ML estimates for materials that may not exist (not calculations)

Formula & Space group & Functional & Cohesion energy calculated with SO coupling [eV per atom] \\
\hline
SrPd6Sn4 & P-6m2, no. 187 & ML-r²SCAN & 4.1 \\